Estimates for ideal, clean interfaces

V(100) [Im-3m]/ZrSiO4(110) [I4_1/amd] was studied in surrogate r²SCAN+rVV10 (remark: this method failed a lab check: work of separation), where its W_sep equals 1.92 J/m2.
V3B2(100) [P4/mbm]/HfSi2(021) [Cmcm] was studied in surrogate r²SCAN+rVV10, where its W_sep equals 4.16 J/m2.
Within surrogate r²SCAN+rVV10, P21/m Pt6Si5(001) on Pmn21 Cu3AsS4(010) (remark: this method failed a lab check: work of separation) is found to have a W_sep of 1.66 J/m2.
Within surrogate r²SCAN+rVV10, Na3Sb(10-10) [P6_3/mmc]/ThSiO4(110) [I4_1/amd] is found to have a W_sep of 0.64 J/m2.
LaZn(100) [Pm-3m]/Hf5Te4(110) [I4/m] was studied in surrogate r²SCAN+rVV10, where its W_sep equals 1.46 J/m2.
Within surrogate r²SCAN+rVV10, HfMo2(100) [Fd-3m]/La(100) [Fm-3m] is found to have a W_sep of 3.58 J/m2.
Nb3S4(11-20) [P6_3/m]/CuAu(110) [P4/mmm] was studied in surrogate r²SCAN+rVV10, where its W_sep equals 1.27 J/m2.
Ni(001) on top of W5Si3-type Mo5Si3(101) was studied in surrogate r²SCAN+rVV10 (remark: this method has passed no lab check, and failed one on pairs that react), where its W_sep equals 4.46 J/m2.